formula; space group; system; functional; remark; result
Ba₂EuCo₃Ge₇; I4/mmm; -; ML-r²SCAN; -; resistivity ρ at 300 K 67 uOhm cm
TiSi(001)/BaSnO₃(110); -; -; ML-r2SCAN+rVV10; this method failed a lab check; separation work 2.28 J/m²
Ti₂V₂RuPt₂Rh; Cmcm; -; ML-r²SCAN; without LO-TO splitting; maximum zone-center phonon frequency (no LO-TO splitting) 293 cm^-1
anti-bixbyite Mg₃P₂; -; As(P), in the growth environment that most promotes this defect; ML-r2SCAN with HSE06 band edges; further charges may be stable; E_form (E_F at midgap) 0.15 eV
Ti7MnFe16Si8; I4mm; (110) surface; ML-r²SCAN; -; γ_surf 2.49 J/m²
AgBe2(BO3)F2; R32; (0001) surface; ML-r²SCAN; -; ionization energy 6.65 eV
Ag₈PbMg₁₆ZnGa₆Se₃₂; P4̄2m; (110) face; ML-r²SCAN; -; γ_surf 0.47 J/m²
ScAsO₄; Cmcm; -; ML-r²SCAN; -; ε_s 11.5
bilayer NiBr2; -; -; ML-r2SCAN+rVV10; this method failed a lab check; interfacial work of separation 0.220 J/m²
Al; R3̄m; dilute limit of Ti doping; ML-r2SCAN+rVV10; -; solution energy relative to the elemental solute -0.93 eV
ZrN2; P6/mmm; N migration by the vacancy mechanism, path: the easiest; ML-r2SCAN on a learned potential's paths; -; activation energy for migration 1.15 eV
Ba2Sr3CaF6; R-3m; -; ML-r²SCAN; without LO-TO splitting; maximum zone-center phonon frequency (no LO-TO splitting) 300 cm^-1
C15H10CsNO4; P21; -; ML-r2SCAN and r2SCAN+rVV10; -; high-frequency dielectric constant 2.92
LiHf6Ga2Ge9; Amm2; -; ML-r²SCAN; -; intraband plasma frequency 3.07 eV
Zr₃PdW₃Ge₂; P6̄2m; -; ML-r²SCAN; -; G-modulus 90 GPa
C16H24N6O6S2; P-1; -; ML-r2SCAN+rVV10; -; hole effective mass m_p* 10.1 m_0
NbNi3 on AlSb(001); -; -; ML-r²SCAN; -; energy per unit interface area 0.65 J/m²
Na(110)/BaSnO₃(100); -; -; ML-r2SCAN+rVV10 with HSE06 band edges; this method failed a lab check; electron Schottky barrier -0.74 eV
Np₂Co₂In; P4/mbm; -; ML-r²SCAN; -; estimated bandgap energy 0.00 eV
PbAs₂O₆; P3̄1m; 300 K; ML-r²SCAN; -; isotopically pure κ_ph 8.0 W/(m K)
K₄Na₂Ga₂GeAs₆; P1̄; -; ML-r2SCANh; -; high-frequency dielectric constant 6.41
BaSr₃Mn₄S₁₂; P1; -; ML-PBEsol+U, on the structure from r2SCAN+U; -; high-frequency dielectric constant 13.1
HoHg(100)/NaInS₂(101̄4); -; -; ML-r2SCAN+rVV10 with HSE06 band edges; "this method failed a lab check; 4f levels left out"; electron Schottky barrier 0.03 eV
Ag₂Al₂SeS₃; C2; Sr(Ag); ML-r2SCAN with HSE06 band edges; further charges may be stable; (0/+) thermodynamic transition level above the valence band edge 2.85 eV